# Properties predicted by machine learning for materials that may not exist (not first-principles results)

Calculations on Pb$_2$InSb$_3$O$_{10}$ [P4/mmm, #123] with ML-r²SCAN yield a distance to the next conduction band of 0.64 eV.
Calculations on Ta$_5$Y$_4$Ca [Immm, #71] with ML-r2SCAN+rVV10 yield an absorption of a small sphere in water (700 to 1350 nm) of 5.43 μm²/μm³.
With ML-r²SCAN, we obtain for Sr$_2$Mg$_4$Si$_4$Mo$_{13}$ [Immm, #71] a width of hyperbolic range of 0.000 eV.
Calculations on Ni(001) on W2B(101) (CuAl2 structure) with ML-r2SCAN+rVV10 (remark: this method failed a lab check) yield a contact angle of 39 degrees.
Calculations on FrAuI2Br2 [I4/mmm] with ML-r2SCAN + SOC yield a r2SCAN gap with the coupling of 0.75 eV.
Calculations on CuBSeO [Cc, #9] with ML-r²SCAN yield a hole polaron binding of 35 meV.
Calculations on FeAlRb$_4$F$_{10}$ [C2/c, #15] (temperature: 300 K) with ML-r2SCAN+U yield a median speed (heat carriers) of 1.89 km/s.
With ML-r2SCAN with HSE06's shift, we obtain for BiZrCaO$_x$N$_y$ glass (Bi:Zr:Ca = 58:34:8, O:N = 51:49) (remark: a learned potential made the glass; this method failed a lab check) a refractive index at 633 nm of 2.595.